Predictions of a model fitted to DFT for known or invented materials (not first-principles results).

## AlCu/a-HfO₂ gate stack
ML-DFT-r2SCAN results
remark: a learned potential made the glass; this method failed a lab check
gate electrode EWF: 3.6 eV

## Ga₂TeSe₂S [Pm]
ML-DFT-r2SCAN results
high-frequency dielectric constant ε∞ (r2SCAN): 7.5

## Hg₃Mn₄Te₆Cl₂ [Imm2], (1 3 0)-oriented surface
ML-DFT-r2SCAN results
ionization energy: 5.6 eV

## Be₇Cd₈CuS₁₆ [P2₁/m]
ML-DFT-HSE06 results
high-frequency relative permittivity: 5.6

## Te6Pt3Se2 [P2], (001) surface
ML-DFT-r2SCAN results
surface energy: 0.1 J/m²

## ZnV₂O₆(001) grown on La₂Pd₂O₅(100)
ML-r²SCAN+rVV10 with HSE06 band edges results
VBO (ZnV₂O₆ − La₂Pd₂O₅): -1.2 eV

## BaSr₇Ta₃₂O₈₈ [P312]
ML-DFT-r2SCAN results
remark: without LO-TO splitting
highest optical phonon frequency at Γ: 931 1/cm

## HfSe₂ monolayer in contact with IrO₂(110)
ML-r²SCAN+rVV10 with HSE06 band edges results
remark: this method failed a lab check
φBn: 0.9 eV